These calculated values have been blurred a little, so none is exact

[approximate hybrid DFT (HSE06)] zinc-blende InP, complex formed by Mg replacing In and Cd replacing In: transition level above valence band (-1/-2) = 0.34 eV
[approximate hybrid DFT (HSE06)] monoclinic HfO2 (P2_1/c, monoclinic), complex formed by W replacing Hf and Sr replacing Hf: transition level above valence band (0/-1) = 2.82 eV
[approximate hybrid DFT (HSE06)] monoclinic ZrO2 (P2_1/c, monoclinic), complex formed by a Zr vacancy and an O vacancy (remark: the host may rearrange around v_O–v_Zr(+1); the host may rearrange around v_O–v_Zr(0)): transition level above valence band (+1/0) = 1.7 eV
[approximate hybrid DFT (HSE06)] theta-Al2O3 (C2/m, monoclinic), complex formed by an O vacancy and an Al vacancy: transition level above valence band (0/-1) = 1.4 eV